Neural-network predictions for real and hypothetical materials (not calculations):

Crystal, Theory, Remark, Estimated optical band gap (Tauc) [eV]
amorphous Ta₀.₈₆Te₀.₁₄O₂.₄₃, ML-r2SCAN with HSE06's shift, a learned potential made the glass; this method failed a lab check, 4.43
"amorphous HfO₂-WO₃ (49 mol% WO₃, balance HfO₂)", ML-r2SCAN with HSE06's shift, a learned potential made the glass; this method failed a lab check, 4.19
amorphous Sn62Ga26Si12 oxide, ML-r2SCAN with HSE06's shift, a learned potential made the glass; this method failed a lab check, 2.64
amorphous Si90Mg4Co4Zr2 oxide, ML-r2SCAN with HSE06's shift, a learned potential made the glass; this method failed a lab check, 5.79
amorphous Hf₀.₈₂Ba₀.₁₈O₁.₈₂, ML-r2SCAN with HSE06's shift, a learned potential made the glass; this method failed a lab check, 5.52
"amorphous ZrO₂-Ta₂O₅-TiO₂-SiO₂ (18.6 mol% TiO₂, 16.3 mol% Ta₂O₅ and 9.3 mol% SiO₂, balance ZrO₂)", ML-r2SCAN with HSE06's shift, a learned potential made the glass; this method failed a lab check, 4.51
amorphous Ba38Si38B24 oxide, ML-r2SCAN with HSE06's shift, a learned potential made the glass; this method failed a lab check, 6.15
"amorphous Ta₂O₅-SiO₂-La₂O₃ (30.5 mol% SiO₂ and 7.6 mol% La₂O₃, balance Ta₂O₅)", ML-r2SCAN with HSE06's shift, a learned potential made the glass; this method failed a lab check, 4.83
amorphous Al63Si29N8 oxynitride with 50% N, ML-r2SCAN with HSE06's shift, a learned potential made the glass; this method failed a lab check, 4.66
amorphous Sr63Si37 oxide, ML-r2SCAN with HSE06's shift, a learned potential made the glass; this method failed a lab check, 5.35
"amorphous Al₂O₃-ZrO₂-HfO₂-La₂O₃ (31.9 mol% ZrO₂, 23.2 mol% HfO₂ and 10.1 mol% La₂O₃, balance Al₂O₃)", ML-r2SCAN with HSE06's shift, a learned potential made the glass; this method failed a lab check, 5.58
amorphous Bi₂₆Ga₇Se₆₇, ML-r2SCAN with HSE06's shift, a learned potential made the glass; this method failed a lab check, 1.37
amorphous Si43Al31Y26 oxynitride with 15% N, ML-r2SCAN with HSE06's shift, a learned potential made the glass; this method failed a lab check, 5.33
amorphous As₃₆Se₅₉Si₅, ML-r2SCAN with HSE06's shift, a learned potential made the glass; this method failed a lab check, 1.65
amorphous P₀.₅₉Te₀.₄₁OxNy (N/(N+O) = 0.22), ML-r2SCAN with HSE06's shift, a learned potential made the glass; this method failed a lab check, 3.44
amorphous Ge₆₆S₄Si₃₀, ML-r2SCAN with HSE06's shift, a learned potential made the glass; this method failed a lab check, 0.77
amorphous B₀.₄₉Si₀.₃₈Y₀.₁₃OxNy (N/(N+O) = 0.41), ML-r2SCAN with HSE06's shift, a learned potential made the glass; this method failed a lab check, 4.88
amorphous Sn₀.₇₉Ga₀.₁₇B₀.₀₄O₁.₈₉₅, ML-r2SCAN with HSE06's shift, a learned potential made the glass; this method failed a lab check, 2.33
"amorphous Na₂O-Al₂O₃-MgO (21.4 mol% MgO and 17 mol% Al₂O₃, balance Na₂O)", ML-r2SCAN with HSE06's shift, a learned potential made the glass; this method failed a lab check, 3.67
amorphous Na₁₂Sb₃₀Te₅₈, ML-r2SCAN with HSE06's shift, a learned potential made the glass; this method failed a lab check, 0.69
amorphous Si73Ta21P6 oxide, ML-r2SCAN with HSE06's shift, a learned potential made the glass; this method failed a lab check, 5.43
amorphous Si₀.₈₂Ba₀.₁₈OxNy (N/(N+O) = 0.26), ML-r2SCAN with HSE06's shift, a learned potential made the glass; this method failed a lab check, 5.31
amorphous Ta₀.₈W₀.₂O₂.₆, ML-r2SCAN with HSE06's shift, a learned potential made the glass; this method failed a lab check, 4.26
amorphous In50Ge22Sr16W12 oxide, ML-r2SCAN with HSE06's shift, a learned potential made the glass; this method failed a lab check, 3.54
amorphous As₁₂In₆₃S₂₅, ML-r2SCAN with HSE06's shift, a learned potential made the glass; this method failed a lab check, 0.43
amorphous Ge₃₄Se₃₆Te₃₀, ML-r2SCAN with HSE06's shift, a learned potential made the glass; this method failed a lab check, 0.85
"amorphous Al₂O₃-Nb₂O₅-TiO₂ (37.3 mol% Nb₂O₅ and 18.2 mol% TiO₂, balance Al₂O₃)", ML-r2SCAN with HSE06's shift, a learned potential made the glass; this method failed a lab check, 4.29
amorphous Hf57Zr43 oxynitride with 37% N, ML-r2SCAN with HSE06's shift, a learned potential made the glass; this method failed a lab check, 3.32
amorphous As₃₄Se₆₆, ML-r2SCAN with HSE06's shift, a learned potential made the glass; this method failed a lab check, 1.56
amorphous Si₀.₆₅Al₀.₁₆Zr₀.₁₁Ca₀.₀₈OxNy (N/(N+O) = 0.5), ML-r2SCAN with HSE06's shift, a learned potential made the glass; this method failed a lab check, 3.91
amorphous Zr91La9 oxynitride with 20% N, ML-r2SCAN with HSE06's shift, a learned potential made the glass; this method failed a lab check, 3.62
amorphous Nb₀.₉₇Ta₀.₀₃O₂.₅, ML-r2SCAN with HSE06's shift, a learned potential made the glass; this method failed a lab check, 4.13